Rough figures, taken from calculations and perturbed at random

When migration of the silicon interstitial in bixbyite Y2O3 (q = +4) is calculated with approximate r2SCAN meta-GGA, the barrier to long-range migration in three dimensions is 2.82 eV. When an O_Se-Re_W pair in 2H-WSe2 (space group No. 194) is calculated with approximate HSE06 hybrid DFT (remark: the donor level of Re_W is probably too deep), the association energy for neutral defects (positive = bound) is -0.04 eV. We ran approximate HSE06 hybrid DFT on a N_O-Sc_Zr pair in m-ZrO2 (remark: the host may rearrange around N_O–Sc_Zr(+3)) and found that its (3+/2+) thermodynamic transition level above the valence band edge is 1.95 eV. We ran approximate HSE06 hybrid DFT on a Ba_Hf-F_i pair in monoclinic HfO2 (remark: Ba_Hf–F_i can rearrange into a lower defect) and found that its (-/3-) thermodynamic transition level above the valence band edge is 2.25 eV. When a Mo_In-N_O pair in bixbyite In2O3 is calculated with approximate HSE06 hybrid DFT, the association energy for Mo_In²⁺ + N_O⁻ ⇌ (Mo_In–N_O)⁺ (positive = bound) is 1.63 eV. We ran approximate r2SCAN meta-GGA on migration of the sodium interstitial in bixbyite Sc2O3 (q = +1) and found that its barrier to long-range migration in three dimensions is 1.2 eV. We ran approximate HSE06 hybrid DFT on a S_As-Se_As pair in As1 Ga1 (remark: the host may rearrange around S_As–Se_As(0)) and found that its association energy for neutral defects (positive = bound) is 0.68 eV. We ran approximate r2SCAN meta-GGA on Mg migration by the interstitial mechanism in AlN (space group P63mc) (wurtzite, charge +2) and found that its (0 0 1) in-plane migration barrier is 1.7 eV. We ran approximate HSE06 hybrid DFT on C on Ga's site next to interstitial N in wurtzite GaN (space group P63mc) and found that its (3+/2+) thermodynamic transition level above the valence band edge is 0.58 eV. We ran approximate HSE06 hybrid DFT on Mg on B's site next to Mg on B's site in BN (space group F-43m) and found that its association energy for n-type limit, EF = Ec (positive = bound) is -0.73 eV. We ran approximate HSE06 hybrid DFT on a C_O-In_Ga pair in beta-Ga2O3 and found that its association energy for C_O⁰ + In_Ga⁰ ⇌ (C_O–In_Ga)⁰ (positive = bound) is -0.21 eV. We ran approximate r2SCAN meta-GGA on migration of the tantalum interstitial in Si (q = 0, unpaired electrons: 1) (remark: If the spin changes on the way, to 3 unpaired electrons, the barrier in r2SCAN could be as low as 2.43 eV; If the spin changes on the way, to 3 unpaired electrons, the barrier in HSE06 could be as low as 2.36 eV) and found that its barrier to long-range migration in three dimensions is 2.42 eV. When Ag migration by the interstitial mechanism in InP (space group F-43m) (zinc-blende, charge +1) is calculated with approximate r2SCAN meta-GGA, the barrier to long-range migration in three dimensions is 1.12 eV. When Mg on Al's site next to a vacancy of O in rhombohedral LaAlO3 (space group R-3c) is calculated with approximate HSE06 hybrid DFT, the (+/0) thermodynamic transition level above the valence band edge is 2.91 eV. When a Sb_Si-F_i pair in zinc-blende Si0.5Ge0.5 (space group No. 216) (an ordered alloy) is calculated with approximate HSE06 hybrid DFT (remark: F_i can rearrange into a lower defect), the association energy for neutral defects (positive = bound) is 1.8 eV. When a vacancy of O next to a vacancy of O in α-Al2O3 (space group R-3c) is calculated with approximate HSE06 hybrid DFT (remark: v_O–v_O(-4) may not be converged; the host may rearrange around v_O–v_O(-4)), the association energy for V_O²⁻ + V_O²⁻ ⇌ (V_O–V_O)⁴⁻ (positive = bound) is 1.38 eV. We ran approximate HSE06 hybrid DFT on a F_O-Si_La pair in hexagonal La2O3 (remark: some electrons of F_O–Si_La(-5) may be the host's own; F_O–Si_La(-5) may not be converged; the host may rearrange around F_O–Si_La(-5)) and found that its association energy for F_O⁻ + Si_La⁻ + 3 e⁻ ⇌ (F_O–Si_La)⁵⁻ (positive = bound) is 2.18 eV. We ran approximate r2SCAN meta-GGA on migration of the hafnium interstitial in Ga1 Sb1 (q = +2, unpaired electrons: 2) (remark: If the spin changes on the way, to 0 unpaired electrons, the barrier in r2SCAN could be as low as 1.38 eV) and found that its barrier to long-range migration in three dimensions is 1.62 eV. We ran approximate r2SCAN meta-GGA on migration of the zirconium interstitial in Mg1 O1 (q = +2, unpaired electrons: 2) (remark: In r2SCAN a form with the displaced host atom further from the guest, or the host further rearranged, lies up to 0.6 eV below the lowest compact form; If the spin changes on the way, to 0 unpaired electrons, the barrier in r2SCAN could be as low as 0.55 eV; If the spin changes on the way, to 0 unpaired electrons, the barrier in HSE06 could be as low as 0.45 eV) and found that its barrier to long-range migration in three dimensions is 1.12 eV. When a Si_Zn-Si_Zn pair in O1 Zn1 is calculated with approximate HSE06 hybrid DFT (remark: Si_Zn–Si_Zn(+4) may not be converged), the association energy for Si_Zn²⁺ + Si_Zn²⁺ ⇌ (Si_Zn–Si_Zn)⁴⁺ (positive = bound) is -2.43 eV. We ran approximate HSE06 hybrid DFT on C on O's site next to W on Hf's site in HfZrO4 (space group Pc) (an ordered alloy) and found that its association energy for C_O²⁻ + W_Hf⁺ ⇌ (C_O–W_Hf)⁻ (positive = bound) is 1.88 eV. When migration of the gallium interstitial in 3C-SiC (q = +3) is calculated with approximate HSE06 hybrid DFT, the barrier to long-range migration in three dimensions is 2.96 eV. When the V_Si defect in zircon-type ZrSiO4 is calculated with approximate HSE06 hybrid DFT (remark: v_Si(0) can rearrange into a lower defect; the host may rearrange around v_Si(0); the host may rearrange around v_Si(-1); v_Si can rearrange into a lower defect), the (0/-) thermodynamic transition level above the valence band edge is 2.73 eV. When a S_O-V_O pair in alpha-quartz SiO2 (space group No. 154) is calculated with approximate HSE06 hybrid DFT (remark: S_O–v_O(-2) has rearranged away from the named sites; the host may rearrange around S_O–v_O(-2)), the (-/2-) thermodynamic transition level below the conduction band edge is 0.5 eV. We ran approximate HSE06 hybrid DFT on a Zn_Sn-Zn_Sn pair in cassiterite (SnO2) (remark: the host may rearrange around Zn_Sn–Zn_Sn(-2)) and found that its (2-/3-) thermodynamic transition level above the valence band edge is 1.98 eV.